Properties predicted by machine learning for possibly hypothetical materials (not calculations).

ML-r²SCAN+U shifted to the HSE06 gap gives monoclinic CrAsMoO6 [C2/c, No. 15] a birefringence at 589 nm of 0.40.
ML-r²SCAN shifted to the HSE06 gap predicts that tetragonal AgBS2 [I-42d, No. 122] has a birefringence at 589 nm of 0.112.
ML-r²SCAN+U shifted to the HSE06 gap predicts that monoclinic Cs2TiV2O6 (cesium titanium vanadium oxide) [C2/m, No. 12] has a birefringence at 589 nm of 0.30.
ML-r²SCAN+rVV10 shifted to the HSE06 gap gives tetragonal AuV5Se8 (gold vanadium selenide) [P-42m, No. 111] a birefringence at 589 nm of 0.47.
ML-r²SCAN shifted to the HSE06 gap gives monoclinic Cu3HfO5 (copper hafnium oxide) [C2, No. 5] a birefringence at 589 nm of 0.59.
ML-r²SCAN+rVV10 shifted to the HSE06 gap gives monoclinic ordered In0.5Al0.5S [C2/m, No. 12] a birefringence at 589 nm of 0.63.
ML-r²SCAN+rVV10 shifted to the HSE06 gap gives B22H19CuN3O5S [P1] a birefringence at 589 nm of 0.128.
ML-r²SCAN shifted to the HSE06 gap gives NaCd3HgAsP2 [P2/c] a birefringence at 589 nm of 0.44.
ML-r²SCAN+rVV10 shifted to the HSE06 gap predicts that orthorhombic Cs2P3 (cesium phosphide) [Fmmm, No. 69] has a birefringence at 589 nm of 0.90.
ML-r²SCAN+rVV10 shifted to the HSE06 gap gives monoclinic RbKGeSeS2 [C2/m, No. 12] a birefringence at 589 nm of 0.210.
ML-r²SCAN+rVV10 shifted to the HSE06 gap gives trigonal CaAg2Te2 (calcium silver telluride) [P-3m1, No. 164] a birefringence at 589 nm of 0.067.
ML-r²SCAN shifted to the HSE06 gap gives LiZnAsO4 [I-4] a birefringence at 589 nm of 0.0158.
ML-r²SCAN+rVV10 shifted to the HSE06 gap predicts that trigonal Sr3Mg8Sn3PoSe16 [P-3m1, No. 164] has a birefringence at 589 nm of 0.182.
ML-r²SCAN shifted to the HSE06 gap gives B2TeO6 [R-3] a birefringence at 589 nm of 0.078.
ML-r²SCAN+rVV10 shifted to the HSE06 gap gives K3LaGa2S6 [C2/m] a birefringence at 589 nm of 0.127.
ML-r²SCAN+rVV10 shifted to the HSE06 gap predicts that triclinic C11H9FO2S [P-1, No. 2] has a birefringence at 589 nm of 0.35.